Estimates for ideal, clean interfaces

With ML-r2SCAN+rVV10, we obtain for hexagonal TaSi₂(101̄1) deposited on cubic BP(110) (remark: this method failed a lab check: work of separation) a work per unit area to separate the interface into two free surfaces of 2.35 J/m^2.

Calculations on orthorhombic Cu₂SnTe₃(010) deposited on cubic RbF(100) with ML-r2SCAN+rVV10 (remark: this method failed a lab check: work of separation) yield a work per unit area to separate the interface into two free surfaces of 0.19 J/m^2.